Predictions of a model fitted to DFT for possibly hypothetical materials (not simulated directly)

ML-r2SCAN meta-GGA gives a (001) slab of ZrSn7Te5S4 [Pnma] a surface energy of 0.13 J/m². ML-r²SCAN+rVV10 predicts that a (11-1) slab of Rb3InAs2 [C2/c] has an ionization energy of 2.49 eV. ML-r²SCAN+rVV10 gives P2O5 [R3] an electron effective mass of 0.59 electron masses. ML-r²SCAN with HSE06 band edges gives a HfAl3/Si(110) Schottky junction, with Pt segregated at the interface (remark: this method failed a lab check) an electron barrier of 0.56 eV. ML-r2SCAN meta-GGA predicts that Gd3CoO [Pm-3m] has a bulk modulus of 80 GPa. ML-HSE06 hybrid DFT gives Fe on Zn's site in Zn2TaN3 [Cmc21] (remark: further charges may be stable) a transition level above valence band (0/-1) of 3.25 eV. ML-r²SCAN+rVV10 gives Sb(0001) on Li3PO4(010) (lithiophosphate structure) (remark: this method failed a lab check) a work of separation of 0.24 J/m². ML-RPBE gives a (131) slab of CaMg5AlNiAu3 [Cmmm] an adsorption energy of OH by RPBE of -1.47 eV. ML-RPBE gives a (001) slab of Pd5Pt2 [C2/m] a surface energy of 1.35 J/m². ML-r²SCAN+rVV10 predicts that Na2Ba4O5 [R-3m] (remark: without LO-TO splitting) has a highest zone-center phonon of 439 cm⁻¹. ML-HSE06 + spin-orbit coupling gives the ZnxCd1−xSe (x = 0.5)/CdS1−xSex (x = 0.375) interface on InAs0.156P0.844(001) (remark: this method failed a lab check) a hole barrier from the first layer into the second of 0.29 eV. ML-HSE06 hybrid DFT gives Sn11HfGe6S6 [C2] a formation energy of -0.23 eV per atom.